Machine-learning estimates for real and hypothetical materials

When Cu_Sr in As₆BaCu₂S₁₈Sr (space group P1̄) (at the chemical potential limit most favorable to the defect) is calculated with ML-r2SCAN with HSE06 band edges (remark: further charges may be stable), the formation energy (EF = Eg/2) is 0.75 eV. We ran ML-r2SCAN with HSE06 band edges on Zr_La in CuLaS₂ (space group P2₁/c) (at the chemical potential limit most favorable to the defect) (remark: further charges may be stable) and found that its formation energy (EF = Eg/2) is 1.08 eV. We ran ML-r2SCAN with HSE06 band edges on Pt_Ge in Ge₁₁O₂₄Pt (space group C2) (at the chemical potential limit most favorable to the defect) (remark: further charges may be stable) and found that its formation energy (EF = Eg/2) is 0.32 eV. When Li_Pb in O₈Pb₂Ti₃ (space group C2/m) (at the chemical potential limit most favorable to the defect) is calculated with ML-r2SCAN+rVV10 with HSE06 band edges (remark: further charges may be stable), the formation energy (EF = Eg/2) is 0.19 eV. When Br_Se in K₂Se (space group Fm3̄m) is calculated with an ML model of the study of a defect (r2SCAN, against HSE06's band edges) (remark: further charges may be stable), the formation energy of the defect with the Fermi level at mid-gap, under growth conditions that favour it is -0.73 eV. We ran ML-r2SCAN with HSE06 band edges on V_Be in As₁₂Be₃Cd₃Ge₄Sn₂ (space group Imm2) (at the chemical potential limit most favorable to the defect) (remark: further charges may be stable) and found that its formation energy (EF = Eg/2) is 1.24 eV. We ran ML-r2SCAN with HSE06 band edges on Hᵢ in SZn (space group P6₃mc) (at the chemical potential limit most favorable to the defect) (remark: further charges may be stable) and found that its formation energy (EF = Eg/2) is 2.18 eV. We ran ML-r2SCAN with HSE06 band edges on interstitial O in CaIn2O4 (space group Pnma) (in the growth that favours it most) (remark: further charges may be stable) and found that its formation energy (EF = Eg/2) is 2.56 eV.